Mg$_{3}$CaB$_{8}$O$_{16}$ (P-1) by ML-r²SCAN (remark: without LO-TO splitting) => highest Γ-point phonon frequency 1509 cm-1
MgHg$_{2}$CdTe$_{4}$ (I-42m), Al on the Mg site (Al$_\text{Mg}$) by ML-HSE06 (remark: further charges may be stable) => (+/0) CTL above the VBM 1.1 eV
CaI$_{2}$·6H$_{2}$O(11-21) surface (P321) by ML-r²SCAN => ionization potential 5.9 eV
Ge2NdNi3 (P6/mmm, No. 191) by ML-r²SCAN => plasma frequency ω$_{p}$ 4.5 eV
AgAl$_{3}$P$_{2}$Se$_{2}$ (P-4m2) by ML-r²SCAN (remark: without LO-TO splitting) => highest Γ-point phonon frequency 458 cm-1
amorphous La$_{0.5}$Hf$_{0.33}$Sc$_{0.17}$O$_{1.665}$ by ML-r2SCAN+rVV10 (remark: a learned potential made the glass) => modulus of elasticity 103 GPa
Li$_{2}$IrBr$_{6}$ (P-31m) by ML-r2SCAN+rVV10 => predicted band gap 0.0 eV
MnTiW$_{4}$S$_{12}$(0001) surface (P-6) by ML-r²SCAN => γ$_{surf}$ 0.1 J/m²
β-barium tetraborate, O self-interstitial (O$_\text{i}$), growth conditions most conducive to defect formation by ML-r2SCAN with HSE06 band edges (remark: further charges may be stable) => E$_{form}$ (E$_{F}$ at midgap) 3.6 eV
Ag$_{0.5}$K$_{0.5}$SbO$_{3}$/PbTi$_{0.75}$Sn$_{0.25}$O$_{3}$ interface, coherently strained to (001)-oriented SrTiO$_{3}$ by an ML model of a dielectric-dependent hybrid + SOC (remark: this method failed a lab check) => conduction band discontinuity ΔE$_{c}$ (positive if higher in the second layer) 2.0 eV
Sr$_{3}$In$_{2}$P$_{4}$ (Pnnm), O on the P site (O$_\text{P}$), growth conditions most conducive to defect formation by ML-r2SCAN+rVV10 with HSE06 band edges (remark: further charges may be stable) => E$_{form}$ (E$_{F}$ at midgap) 1.6 eV
Au2Cu(H2As2O7)2·2H2O (P-1), neutral O vacancy, O-rich by ML-r²SCAN => defect formation energy 1.6 eV